Neural-network predictions for real and hypothetical materials (not first-principles results).

Crystal, Space group, Method, Conduction spin splitting [meV]
Na7CuMo4O16, "P2/m, No. 10", ML-r2SCAN+SOC, 0
CsAgHfS3, "P21/m, No. 11", ML-r2SCAN+SOC, 0
C24H26O8, P-1, ML-r2SCAN+SOC, 0
K3SrLaH2F6, P-6, ML-r2SCAN+SOC, 0
Cs5H3I2, "P4/mnc, No. 128", ML-r2SCAN+SOC, 0
Cs2LiIrI6, "P-3m1, No. 164", ML-r2SCAN+SOC, 0
AgPtBS2, Cmc21, ML-r2SCAN+SOC, 29
YB2O4F, P-1, ML-r2SCAN+SOC, 0
SrMg2Hf2O7, "I4/mmm, No. 139", ML-r2SCAN+SOC, 0
P32H26F10N2O4, P-1, ML-r2SCAN+SOC, 0
Gd2H2IClF2, C2, ML-r2SCAN+SOC, 19
Cs2Cd2O3, "C2/m, No. 12", ML-r2SCAN+SOC, 0
Ba2TiSe4, "P21/m, No. 11", ML-r2SCAN+SOC, 0
SrTi(PO4)2, C2/m, ML-r2SCAN+SOC, 0
SrCa2Cl6, "P-31m, No. 162", ML-r2SCAN+SOC, 0
NaCaN, P42/mmc, ML-r2SCAN+SOC, 0